Estimated by a model fitted to DFT

film of SrBi2O4(100) on tetragonal GeO2(100) | ML-r²SCAN+rVV10 | interface separation energy: 0.35 J/m2
P63/mmc Sm(0001) on P-4m2 CdZnTe2(112) [zincblende (110)] | ML-r²SCAN+rVV10 (remark: this method failed a lab check: work of separation) | interface separation energy: 1.65 J/m2
film of TbMg(100) on TmAu(100) | ML-r²SCAN+rVV10 | interface separation energy: 2.77 J/m2
film of MnBi(10-10) on Cu2CdGeTe4(001) | ML-r²SCAN+rVV10 (remark: this method failed a lab check: work of separation) | interface separation energy: 0.73 J/m2
film of Ti3Al(0001) on NaBr(110) | ML-r²SCAN+rVV10 (remark: this method failed a lab check: work of separation) | interface separation energy: 0.79 J/m2
YF3(001) covered by K(110) | ML-r²SCAN+rVV10 (remark: this method failed a lab check: a work of adhesion's change between two substrates) | work of interfacial separation per unit area: 0.55 J/m2
film of LiGa(110) on Sn(110) | ML-r²SCAN+rVV10 | interface separation energy: 1.17 J/m2
film of ZrW2(110) on RuSi(110) | ML-r²SCAN+rVV10 (remark: this method failed a lab check: work of separation) | interface separation energy: 4.92 J/m2
SrMoO4(001) covered by Cu3Au(111) | ML-r²SCAN+rVV10 (remark: this method failed a lab check: a work of adhesion's change between two substrates) | work of interfacial separation per unit area: 0.59 J/m2
film of Ti3Al(10-10) on MgAg(100) | ML-r²SCAN+rVV10 | interface separation energy: 2.68 J/m2
Fm-3m LaMg3(100) on C2/m Ca3V2O8(100) | ML-r²SCAN+rVV10 (remark: this method failed a lab check: work of separation) | interface separation energy: 1.25 J/m2
film of Zr5Al3C(10-10) on ZrSi2(021) | ML-r²SCAN+rVV10 | interface separation energy: 3.02 J/m2
Pnma CaTiO3(010) on Pca21 CoAsS(010) | ML-r²SCAN+rVV10 | interface separation energy: 0.82 J/m2
film of ScAl3(110) on Cu2SiS3(010) | ML-r²SCAN+rVV10 (remark: this method failed a lab check: work of separation) | interface separation energy: 1.63 J/m2
film of SrSi6N8(010) on Li3Sb(111) | ML-r²SCAN+rVV10 | interface separation energy: 1.22 J/m2
film of Ru(10-10) on Ti2AlN(0001) | ML-r²SCAN+rVV10 | interface separation energy: 6.21 J/m2
P6/mmm ThIr5(10-10) on I-42d CuPN2(100) | ML-r²SCAN+rVV10 (remark: this method failed a lab check: work of separation) | interface separation energy: 3.65 J/m2
Cmcm CaAg(001) on Fm-3m Al(111) | ML-r²SCAN+rVV10 | interface separation energy: 1.66 J/m2
Fd-3m CoCr2O4(100) on P42/nmc HfO2(001) | ML-r²SCAN+rVV10 | interface separation energy: 2.38 J/m2
film of Y4C5(100) on Nb2C(011) | ML-r²SCAN+rVV10 | interface separation energy: 1.77 J/m2
film of tetragonal MoO2(100) on CoAl(100) | ML-r²SCAN+rVV10 | interface separation energy: 3.21 J/m2
Pm-3n Nb3Sn(111) on Fm-3m Rb2PbCl6(111) | ML-r²SCAN+rVV10 (remark: this method failed a lab check: work of separation) | interface separation energy: 2.43 J/m2
film of ThN(100) on NiSb2(010) | ML-r²SCAN+rVV10 | interface separation energy: 1.7 J/m2
film of LaH2(110) on Cu15Si4(110) | ML-r²SCAN+rVV10 | interface separation energy: 1.9 J/m2
film of Na(100) on BaBiO3(010) | ML-r²SCAN+rVV10 (remark: this method failed a lab check: work of separation) | interface separation energy: 1.72 J/m2
film of LaSn3(100) on MgBr2(0001) | ML-r²SCAN+rVV10 (remark: this method failed a lab check: work of separation) | interface separation energy: 0.38 J/m2
film of Cu3Al(021) on hexagonal MoS2(0001) | ML-r²SCAN+rVV10 (remark: this method failed a lab check: work of separation) | interface separation energy: 0.71 J/m2
film of rock-salt NbN(100) on SrMg(110) | ML-r²SCAN+rVV10 | interface separation energy: 1.54 J/m2
film of NbRh3(100) on RbI(100) | ML-r²SCAN+rVV10 (remark: this method failed a lab check: work of separation) | interface separation energy: 0.84 J/m2
ReB2(11−20) covered by Mg(0001) | ML-r²SCAN+rVV10 (remark: this method has passed no lab check, and failed one on pairs that react) | work of interfacial separation per unit area: 2.97 J/m2
film of ZnSe(110) on BiTaO4(010) | ML-r²SCAN+rVV10 | interface separation energy: 0.37 J/m2
β-gallia-type Ga2O3(100) covered by Be(0001) | ML-r²SCAN+rVV10 (remark: this method failed a lab check: a work of adhesion's change between two substrates) | work of interfacial separation per unit area: 0.62 J/m2